Surrogate-model predictions for real and hypothetical materials (not calculations).

When a (112)-oriented surface of RhSc$_2$ in I4/mcm, #140 is calculated with ML-DFT (r2SCAN), the workfunction is 3.1 eV.
When a (001)-oriented surface of Al$_3$Au$_2$AgZr$_3$ in Cmcm, #63 is calculated with ML-DFT (r2SCAN), the workfunction is 4.3 eV.
When a (10$\bar{1}$3)-oriented surface of La$_3$Sb$_2$Se in P$\bar{3}$m1, #164 is calculated with ML-DFT-PBEsol, the workfunction is 3.1 eV.
When a (010)-oriented surface of TiInCuSe$_3$ in Cmcm, #63 is calculated with ML-DFT (r2SCAN), the workfunction is 4.2 eV.
We ran ML-DFT (r2SCAN) on a (100)-oriented surface of Sr$_5$Pd$_7$ in C2/m, #12 and found that its workfunction is 2.6 eV.
When a (301)-oriented surface of CuWSi$_2$ in I4/mmm, #139 is calculated with ML-DFT (r2SCAN), the workfunction is 4.7 eV.
When the (213) surface of Sc5Si3 in I4/mcm is calculated with ML-DFT (r2SCAN), the workfunction is 3.5 eV.
We ran ML-r2SCAN+rVV10 on the (10-14) surface of RbBa3 in R-3m and found that its workfunction is 2.3 eV.